Estimates, from a fitted model

For each compound: ML-estimated ΔH_f [eV/atom]; ML-estimated incompressibility [gigapascals]; ML-estimated melting point [K]; ML-estimated Debye temperature Θ_D [K]
NdSeCl: -2.39 65 1500 255
Zn2In: -0.01 63 580 218
calcium peroxide: -2.26 109 1700 556
Sr5CrO8: -2.87 89 1900 382
YH8AsO8: -1.55 40.6 650 387
CdTiCl6 (No. 148): -1.57 19.3 640 212
sodium tetrafluorobromate: -1.63 20.2 420 220
PtBr4: -0.36 16.3 510 126
Sr4CuRe2O12 (No. 166): -2.40 118 1700 343
tantalum monohydride: -0.18 201 1700 347
Eu4As4Cl6O11: -2.29 46.9 1000 260
La2S3O9: -2.43 46.5 1100 322
SrDy2Cu3Se3O16: -1.77 77 1400 358
BaI1.2Br0.8: -2.33 23.8 1000 153
Zn0.06Cd0.94O (No. 225): -1.36 149 1500 349
GdCa4H6: -0.58 48.2 1200 380
Zr5Pd4: -0.65 134 1500 230
CuGa4 (No. 41): -0.09 75 500 321
Rb2NdNaCl6: -2.43 19.6 1000 192
LiPdSe2Cl7: -0.78 12.6 450 156
cesium hexafluorostannate: -2.98 18.5 920 174
In4Pd: -0.30 62 620 186
Ba5Mg4: -0.07 14.7 840 158
Co3Ti9O20: -2.92 173 1800 598